Estimated by a model fitted to DFT

YOF in R-3m, Si migration by the interstitial mechanism, rhombohedral, charge +4
functional: surrogate DFT (r2SCAN)
migration barrier: 2.23 eV

cubic In$_2$O$_3$, manganese in an interstitial position complexed with a titanium-on-indium substitution ($\mathrm{Mn_{i}}$–$\mathrm{Ti_{In}}$)
functional: surrogate hybrid DFT (HSE06)
binding energy of the complex (neutral pair from neutral constituents, positive = bound): 0.17 eV

baddeleyite-type HfO$_2$, nickel-on-hafnium substitution complexed with a carbon-on-oxygen substitution ($\mathrm{Ni_{Hf}}$–$\mathrm{C_{O}}$)
functional: ML-estimated hybrid DFT (HSE06)
binding energy of the complex (neutral pair from neutral constituents, positive = bound): 5.72 eV

ZnTe in F-43m, Cl on Te's site next to Ti on Zn's site
functional: estimated hybrid DFT (HSE06)
binding energy of the complex (neutral pair from neutral constituents, positive = bound): 1.05 eV

2H-AlN, hydrogen in an interstitial position complexed with a tungsten-on-aluminum substitution ($\mathrm{H_{i}}$–$\mathrm{W_{Al}}$)
functional: ML-hybrid DFT (HSE06)
remark: shallow levels aren't counted
(4+/2+) defect level below the bottom of the conduction band: 4.62 eV

beta-Ga$_2$O$_3$ in C2/m, monoclinic, iron in an interstitial position complexed with a silicon-on-gallium substitution ($\mathrm{Fe_{i}}$–$\mathrm{Si_{Ga}}$)
functional: ML-estimated hybrid DFT (HSE06)
binding energy of the complex (neutral pair from neutral constituents, positive = bound): -0.07 eV

GaInO$_4$Zn in P2/m, monoclinic, lithium-on-zinc substitution complexed with a beryllium-on-gallium substitution ($\mathrm{Li_{Zn}}$–$\mathrm{Be_{Ga}}$), ordered alloy
functional: surrogate hybrid DFT (HSE06)
binding energy of the complex ($\mathrm{Be_{Ga}}$[0] + $\mathrm{Li_{Zn}}$[0] ⇌ ($\mathrm{Be_{Ga}}$–$\mathrm{Li_{Zn}}$)[0], positive = bound): 0.42 eV

monoclinic O$_2$Zr in P2$_1$/c, monoclinic, potassium-on-zirconium substitution complexed with a carbon-on-oxygen substitution ($\mathrm{K_{Zr}}$–$\mathrm{C_{O}}$)
functional: ML-hybrid DFT (HSE06)
binding energy of the complex ($\mathrm{C_{O}}$[0] + $\mathrm{K_{Zr}}$[3-] ⇌ ($\mathrm{C_{O}}$–$\mathrm{K_{Zr}}$)[3-], positive = bound): 0.86 eV

α-Al$_2$O$_3$, copper-on-aluminum substitution complexed with a carbon-on-aluminum substitution ($\mathrm{Cu_{Al}}$–$\mathrm{C_{Al}}$)
functional: ML-predicted hybrid DFT (HSE06)
remark: shallow levels aren't counted
(3+/2+) defect level above the top of the valence band: 0.13 eV

wurtzite BeO in P63mc, Zr on Be's site next to a vacancy of O
functional: ML-hybrid DFT (HSE06)
binding energy of the complex ($\mathrm{Zr_{Be}}$[0] + $\mathrm{V_{O}}$[2-] ⇌ ($\mathrm{Zr_{Be}}$–$\mathrm{V_{O}}$)[2-], positive = bound): 5.97 eV

diamond-cubic Ge in Fd$\bar{3}$m, cubic, oxygen in an interstitial position complexed with a rhenium substitutional ($\mathrm{O_{i}}$–$\mathrm{Re_{Ge}}$)
functional: ML-predicted hybrid DFT (HSE06)
remark: shallow levels aren't counted
(2+/1+) defect level above the top of the valence band: 0.14 eV

hexagonal La$_2$O$_3$, silicon-on-oxygen substitution complexed with a sodium-on-lanthanum substitution ($\mathrm{Si_{O}}$–$\mathrm{Na_{La}}$)
functional: ML-hybrid DFT (HSE06)
remark: shallow levels aren't counted
(0/2-) defect level above the top of the valence band: 3.33 eV

zinc-blende AsGa in F$\bar{4}$3m, cubic, potassium-on-gallium substitution complexed with a beryllium-on-gallium substitution ($\mathrm{K_{Ga}}$–$\mathrm{Be_{Ga}}$)
functional: surrogate hybrid DFT (HSE06)
binding energy of the complex (neutral pair from neutral constituents, positive = bound): 0.66 eV

diamond-cubic C, rhenium interstitial migration, q=0
functional: ML-DFT (r2SCAN)
migration barrier: 3.36 eV

HfO$_4$Zr in Pc, monoclinic, chromium in an interstitial position complexed with a zinc-on-hafnium substitution ($\mathrm{Cr_{i}}$–$\mathrm{Zn_{Hf}}$), ordered alloy
functional: ML-predicted hybrid DFT (HSE06)
remark: shallow levels aren't counted
(2+/1+) defect level above the top of the valence band: 1.55 eV

sinoite (N$_2$OSi$_2$), lithium in an interstitial position complexed with a niobium-on-silicon substitution ($\mathrm{Li_{i}}$–$\mathrm{Nb_{Si}}$)
functional: estimated hybrid DFT (HSE06)
binding energy of the complex ($\mathrm{Nb_{Si}}$[1-] + $\mathrm{Li_{i}}$[1-] ⇌ ($\mathrm{Nb_{Si}}$–$\mathrm{Li_{i}}$)[2-], positive = bound): 0.12 eV

zinc-blende GaP in F$\bar{4}$3m, cubic, strontium-on-gallium substitution complexed with a sodium-on-gallium substitution ($\mathrm{Sr_{Ga}}$–$\mathrm{Na_{Ga}}$)
functional: ML-estimated hybrid DFT (HSE06)
binding energy of the complex ($\mathrm{Na_{Ga}}$[1-] + $\mathrm{Sr_{Ga}}$[1-] ⇌ ($\mathrm{Na_{Ga}}$–$\mathrm{Sr_{Ga}}$)[2-], positive = bound): 0.06 eV

zinc-blende SZn, oxygen in an interstitial position complexed with copper in an interstitial position ($\mathrm{O_{i}}$–$\mathrm{Cu_{i}}$)
functional: ML-predicted hybrid DFT (HSE06)
remark: shallow levels aren't counted
(1+/1-) defect level above the top of the valence band: 1.52 eV

hexagonal GaN, calcium-on-gallium substitution complexed with a carbon-on-gallium substitution ($\mathrm{Ca_{Ga}}$–$\mathrm{C_{Ga}}$)
functional: ML-estimated hybrid DFT (HSE06)
binding energy of the complex (Fermi energy at the conduction band edge, positive = bound): 1.17 eV

ordered zinc-blende GeSi, chromium interstitial migration, q=+2
functional: ML-estimated DFT (r2SCAN)
migration barrier: 0.76 eV

2H-S$_2$W in P6$_3$/mmc, hexagonal, fluorine in an interstitial position complexed with a vacancy on the sulfur sublattice ($\mathrm{F_{i}}$–$\mathrm{V_{S}}$)
functional: surrogate hybrid DFT (HSE06)
binding energy of the complex (neutral pair from neutral constituents, positive = bound): 0.78 eV

anatase O$_2$Ti, zinc–vacancy pair moving on the titanium sublattice, q=-6
functional: surrogate hybrid DFT (HSE06)
migration barrier: 2.08 eV

C-type O$_3$Y$_2$, native oxygen interstitial complexed with a barium-on-yttrium substitution ($\mathrm{O_{i}}$–$\mathrm{Ba_{Y}}$)
functional: surrogate hybrid DFT (HSE06)
binding energy of the complex ($\mathrm{Ba_{Y}}$[1-] + $\mathrm{O_{i}}$[2-] ⇌ ($\mathrm{Ba_{Y}}$–$\mathrm{O_{i}}$)[3-], positive = bound): -0.2 eV

Si-I, manganese in an interstitial position complexed with fluorine in an interstitial position ($\mathrm{Mn_{i}}$–$\mathrm{F_{i}}$)
functional: ML-hybrid DFT (HSE06)
binding energy of the complex (Fermi energy at mid-gap, positive = bound): 0.87 eV

α-quartz SiO2 in P3221, Ag on Si's site next to interstitial H
functional: estimated hybrid DFT (HSE06)
binding energy of the complex ($\mathrm{Ag_{Si}}$[1-] + $\mathrm{H_{i}}$[1+] ⇌ ($\mathrm{Ag_{Si}}$–$\mathrm{H_{i}}$)[0], positive = bound): 2.65 eV

c-BN, molybdenum-on-boron substitution complexed with a magnesium-on-boron substitution ($\mathrm{Mo_{B}}$–$\mathrm{Mg_{B}}$)
functional: ML-hybrid DFT (HSE06)
binding energy of the complex ($\mathrm{Mg_{B}}$[1-] + $\mathrm{Mo_{B}}$[0] ⇌ ($\mathrm{Mg_{B}}$–$\mathrm{Mo_{B}}$)[1-], positive = bound): 0.46 eV

SnO in P4/nmm, As migration by the interstitial mechanism, tetragonal, charge -1
functional: surrogate DFT (r2SCAN)
migration barrier: 0.97 eV

CuAu-I ordered As$_2$GaIn, tantalum-on-indium substitution complexed with an oxygen-on-arsenic substitution ($\mathrm{Ta_{In}}$–$\mathrm{O_{As}}$), ordered alloy
functional: ML-hybrid DFT (HSE06)
binding energy of the complex (neutral pair from neutral constituents, positive = bound): 0.48 eV

alpha-quartz GeO$_2$ in P3$_1$21, trigonal, vacancy on the oxygen sublattice complexed with an iron-on-germanium substitution ($\mathrm{V_{O}}$–$\mathrm{Fe_{Ge}}$)
functional: ML-estimated hybrid DFT (HSE06)
binding energy of the complex (neutral pair from neutral constituents, positive = bound): 0.9 eV

zinc-blende CdTe in F-43m, Br on Te's site next to In on Cd's site
functional: ML-estimated hybrid DFT (HSE06)
binding energy of the complex ($\mathrm{Br_{Te}}$[1+] + $\mathrm{In_{Cd}}$[1+] + 2 e⁻ ⇌ ($\mathrm{Br_{Te}}$–$\mathrm{In_{Cd}}$)[0], positive = bound): 0.06 eV

4H-CSi, cobalt in an interstitial position complexed with a vanadium-on-silicon substitution
functional: ML-hybrid DFT (HSE06)
remark: shallow levels aren't counted
(0/1-) defect level above the top of the valence band: 2.85 eV

zinc-blende AlAs in F$\bar{4}$3m, cubic, potassium in an interstitial position complexed with a tellurium-on-arsenic substitution ($\mathrm{K_{i}}$–$\mathrm{Te_{As}}$)
functional: ML-hybrid DFT (HSE06)
binding energy of the complex ($\mathrm{Te_{As}}$[1+] + $\mathrm{K_{i}}$[1+] ⇌ ($\mathrm{Te_{As}}$–$\mathrm{K_{i}}$)[2+], positive = bound): -0.35 eV